Machine-learning estimates, not calculations

Q: What does ML-estimated r2SCAN+rVV10 give for CoAl(110) on Ni2B(112) (CuAl2 structure) (remark: this method has passed no lab check, and failed one on pairs that react)?
A: The interfacial cleavage energy is 3.97 J m-2.

Task: estimate the ML-estimated r2SCAN+rVV10 result for hexagonal Pt₂B (0001)/anti-ThCr2Si2-type Gd₂BiO₂ (101).
Answer: work of separation (WoS) 1.99 J m-2

Q: What does ML-estimated r2SCAN+rVV10 give for L21 Co₂FeAl (110)/rhombohedral MoB₂ (10-14)?
A: The work of separation (WoS) is 3.61 J m-2.

Task: estimate the ML-estimated r2SCAN+rVV10 result for P63/mcm Nb5N6(10-10) on I4/mmm BaO2(001) (remark: this method failed a lab check: work of separation).
Answer: work of separation (WoS) 3.72 J m-2

Q: What does ML-estimated r2SCAN+rVV10 give for Fm-3m LuS(100) on I-4 Cu2ZnSnSe4(001) (remark: this method failed a lab check: work of separation)?
A: The work of separation (WoS) is 1.65 J m-2.

Task: estimate the ML-estimated r2SCAN+rVV10 result for hexagonal AuSn (0001)/trigonal Ge₂Sb₂Te₅ (0001) (remark: this method failed a lab check: work of separation).
Answer: work of separation (WoS) 0.95 J m-2

Q: What does ML-estimated r2SCAN+rVV10 give for cubic Ba₃SnO (111)/tetragonal Y₂BiO₂ (101)?
A: The work of separation (WoS) is 1.51 J m-2.

Q: What does ML-estimated r2SCAN+rVV10 give for orthorhombic ScSi (111)/bct Pa (101)?
A: The work of separation (WoS) is 2.77 J m-2.

Q: What does ML-estimated r2SCAN+rVV10 give for fcc Pb (110)/cubic CaSe (100) (remark: this method failed a lab check: work of separation)?
A: The work of separation (WoS) is 0.4 J m-2.

Q: What does ML-estimated r2SCAN+rVV10 give for cubic MgAu (111)/rhombohedral Y₂C (0001)?
A: The work of separation (WoS) is 2.42 J m-2.

Task: estimate the ML-estimated r2SCAN+rVV10 result for P4/mmm TiAl(101) on P4/mbm Nb3Si2(100).
Answer: work of separation (WoS) 3.57 J m-2

Q: What does ML-estimated r2SCAN+rVV10 give for fcc Cu (100)/cubic TmAu (110)?
A: The work of separation (WoS) is 2.84 J m-2.

Q: What does ML-estimated r2SCAN+rVV10 give for a film of CuZn (110) on YF₃ (111) (remark: this method failed a lab check: a work of adhesion's change between two substrates)?
A: The interfacial cleavage energy is 0.46 J m-2.

Q: What does ML-estimated r2SCAN+rVV10 give for trigonal PtSe₂ (0001)/rhombohedral MgAl₂Se₄ (0001) (remark: this method failed a lab check: work of separation)?
A: The work of separation (WoS) is 0.31 J m-2.

Task: estimate the ML-estimated r2SCAN+rVV10 result for P4/mmm FePt(100) on Fd-3m Ag2MoO4(110) (remark: this method failed a lab check: work of separation).
Answer: work of separation (WoS) 1.8 J m-2

Task: estimate the ML-estimated r2SCAN+rVV10 result for γ′-Cu₃Al (001)/hexagonal HfB₂ (0001).
Answer: work of separation (WoS) 4.35 J m-2

Q: What does ML-estimated r2SCAN+rVV10 give for rock-salt ThP (100)/orthorhombic Ta₅B₆ (111)?
A: The work of separation (WoS) is 2.6 J m-2.

Q: What does ML-estimated r2SCAN+rVV10 give for fcc Cu (110)/B2 ErMg (110)?
A: The work of separation (WoS) is 2.89 J m-2.

Q: What does ML-estimated r2SCAN+rVV10 give for monoclinic NbTe₂ (10-1)/hexagonal Cd (0001)?
A: The work of separation (WoS) is 0.45 J m-2.

Task: estimate the ML-estimated r2SCAN+rVV10 result for bcc Li (100)/B2 ErMg (100).
Answer: work of separation (WoS) 1.43 J m-2

Q: What does ML-estimated r2SCAN+rVV10 give for trigonal Ti₃O (10-10)/hexagonal K₃Bi (0001) (remark: this method failed a lab check: work of separation)?
A: The work of separation (WoS) is 1.01 J m-2.

Task: estimate the ML-estimated r2SCAN+rVV10 result for cubic PtAl (100)/face-centered cubic Ni (100).
Answer: work of separation (WoS) 3.93 J m-2

Q: What does ML-estimated r2SCAN+rVV10 give for orthorhombic HfTe₅ (021)/AlB2-type YSi₂ (10-11)?
A: The work of separation (WoS) is 0.86 J m-2.

Task: estimate the ML-estimated r2SCAN+rVV10 result for monoclinic CuAl (11-2)/tetragonal Hf₃Ge₂ (110).
Answer: work of separation (WoS) 3.4 J m-2